Estimates, from a fitted model

Each compound, then its ML-estimated thermal conductivity [W/m·K]
MgSbSO | 3.62
PrSbSe2O | 1.44
Ca$_{1.004}$Mg$_{0.9525}$Cu$_{0.0295}$Fe$_{0.011}$Mn$_{0.003}$C$_2$O$_6$ | 6.1
Ba3LaErS6 | 0.82
K$_2$BaSiGa$_2$S$_7$ | 0.74
CoMn$_2$Bi$_2$ | 5.2
Zn$_3$Si$_2$Te$_6$ | 2.13
Tm$_2$Ti$_3$Ni$_2$GeB$_2$ | 7.5
CaPbN$_2$ | 8.4
AlGeTe$_3$ | 1.05
TiCr2Te4 | 1.38
F$_4$LiLu$_{0.38}$Y$_{0.62}$ [No. 88] | 4.39
BeEu$_{1.98}$Mn$_{0.02}$O$_4$ | 5.4
BeMgSe$_2$ | 8.6
Na2RuCl6 | 1.21
Sn$_2$Fe$_4$(SeO)$_3$ | 2.09
Li$_{0.75}$K$_{0.25}$Br | 1.32
Ge$_4$Se$_3$ | 1.37
MoPtWS$_6$ | 13.2
Cs$_{2.9}$Na$_{0.1}$Bi$_2$ | 0.457
Na$_3$Mg$_3$Ge$_3$As$_7$ | 1.90
CuSeHCl | 1.55
TmMnSb | 3.90
MnSb4Se7 | 0.99